Machine-learning estimates (not calculations)

Formula	Symmetry	Functional	Remark	Result
β-In0.25Ga1.75O3/β-Al0.75In0.5Ga0.75O3 on β-Al1.5Ga0.5O3(001)	-	an ML model of a dielectric-dependent hybrid + SOC	this method failed a lab check	electron barrier from the first layer into the second 0.17 eV
trigonal Ru$_{15}$B$_{24}$P	P3m1, No. 156	ML-DFT (PBEsol)	-	estimated band gap 0.00 eV
1L-SnS supported on Ni(100)	-	ML-r²SCAN+rVV10 with HSE06 band edges	this method failed a lab check	electron barrier 0.69 eV
MgSSe (50% Se)/Zn$_{0.875}$Mg$_{0.125}$S$_{0.125}$Se$_{0.875}$ heterojunction (substrate: GaAs(001))	-	ML-HSE06 + SOC	this method failed a lab check	electron barrier from the first layer into the second -0.41 eV